Learned estimates of DFT results for known or invented materials (not simulated directly)

Calculations on Zn₂Gd₂O₅ (space group #126) (at 300 kelvin) with ML-r²SCAN yield an isotopically pure lattice thermal conductivity of 4 W/(m K).

With ML-r²SCAN+U, we obtain for a neutral O vacancy in LaHfNbO5 (space group P42/m) (O-rich) a defect formation energy of 6.1 eV.

Calculations on GaHf₉Ge₄ (space group #140) with ML-r²SCAN yield a shear modulus of 81 GPa.

With ML-HSE, we obtain for Pb2OF2 (space group P42/nmc) an electronic permittivity of 3.7.

With ML-r²SCAN with HSE06 band edges, we obtain for substitutional Mn on the Sb site in Sn₇GaCs₈Sb₇P₂ (space group #4) (defect formation energy minimized over growth conditions) (remark: further charges may be stable) a formation energy with Fermi level in mid gap of 1.5 eV.

Calculations on Tl₃ZnLa₂ (space group #25) with ML-r²SCAN yield a plasma frequency of 3.4 eV.

With ML-HSE, we obtain for substitutional In on the Mg site in TiMgO₃ (space group #161) (remark: further charges may be stable) a transition level above valence band (+1/0) of 4.3 eV.

Calculations on Pt₅Ag₂ScY₇ (space group #79) with ML-r²SCAN yield a shear modulus of 30 GPa.

With ML-r²SCAN, we obtain for Ca₂NaKSi₄O₁₀F₂ (space group #12) a static permittivity of 6.5.

With ML-r²SCAN+rVV10, quasi-harmonic to first order, we obtain for Na₂Lu₃S₂ (space group #166) a mean linear thermal expansion at 300 K by r2SCAN of 19 10⁻⁶/K.

Calculations on the Nb₄TiHfO₈N₄ (1 0 0) surface (space group #7) with ML-r²SCAN yield a surface energy of 1.3 J/m2.

Calculations on Fe3Au6Sc2 (space group Cm) with ML-r²SCAN yield an estimated band gap of 0.0 eV.

With ML-r²SCAN+rVV10 with HSE06 band edges, we obtain for Al₃Sc(111) in contact with MgTiO₃(101̄4) an electron barrier of 0.8 eV.

With ML-r²SCAN+rVV10 with HSE06 band edges, we obtain for NiAl(110) in contact with La₂SiO₅(100) an electron barrier of 2.4 eV.

Calculations on ZnₓCd₁₋ₓSe (x = 0.375)/MgSe₁₋ₓTeₓ (x = 0.25), (001) orientation, at the in-plane lattice constant of Hg₀.₆₂₅Zn₀.₃₇₅Te with ML-HSE06+SOC (remark: this method failed a lab check) yield a hole barrier from the first layer into the second of 0.4 eV.

Calculations on C6H3BrN2P5 (space group P-1) with ML-r²SCAN+rVV10 yield a hole mass of 3 m_e.

With ML-r²SCAN, we obtain for AgCa₈Sc₂ (space group #123) a plasma frequency of 2.1 eV.

Calculations on Zr₃Ca₂O₈ (space group #12) (at 300 kelvin) with ML-r²SCAN yield an isotopically pure lattice thermal conductivity of 6 W/(m K).

With ML-r²SCAN+rVV10, we obtain for the SrI₂·6H₂O (011̄1) surface (space group #150) an ionization energy of 5.9 eV.

With ML-r²SCAN+rVV10 with HSE06 band edges, we obtain for Au(111) on CaO(001) (rock salt structure) an electron barrier of 3.6 eV.

Calculations on 1L-BiOI contacted by Sn(101) with ML-r²SCAN+rVV10 with HSE06 band edges (remark: this method failed a lab check) yield an electron barrier of -0.4 eV.

Calculations on MoTl₂O₂F₄ (space group #40) with ML-r²SCAN yield a mean electron mass of 6 m_e.

With ML-r²SCAN, we obtain for ScAlCO (space group P63mc) an electronic permittivity by r2SCAN of 7.0.

Calculations on Cr₂Mo₂C₃ (space group #123) with ML-r²SCAN yield a shear modulus of 153 GPa.

Calculations on the Y₂Au/AlP(001) interface with ML-r²SCAN yield an interface energy of -0.6 J/m².

Calculations on Mg₀.₈Nb₀.₂O₁.₁₁N₀.₁₂ in contact with Si with ML-r²SCAN with hybrid band edges (remark: a learned potential made the glass; this method failed a lab check) yield an electron barrier of 1.1 eV.

Calculations on InCr₃V₂NbSr₂O₁₂ (space group #9) with ML-r²SCAN yield an estimated band gap of 0.7 eV.

Calculations on amorphous As24Ca34Se42 with ML-r²SCAN (remark: a learned potential made the glass) yield a static dielectric constant of 14.

Calculations on amorphous Ge34Te38Se28 with ML-r²SCAN (remark: a learned potential made the glass) yield a static dielectric constant of 17.

With ML-HSE, we obtain for H in an interstitial position in V₂BaTeO₈ (space group #14) (remark: further charges may be stable) a transition level above valence band (+1/0) of 1.7 eV.

Calculations on Zn₂Pd₂Sc (space group #139) with ML-r²SCAN+rVV10 yield an energy of formation of -0.6 eV/atom.

Calculations on the Y₂BaO₄ (0 1 0) surface (space group #62) (from the bulk band edges) with ML-r²SCAN yield an ionization energy of 4.4 eV.